Values estimated by a neural network for real and hypothetical materials.

Q: What does ML-r²SCAN+rVV10 give for RaGa2S4 (space group I422)?
A: The hole effective mass in the ab plane is 1.7 m₀.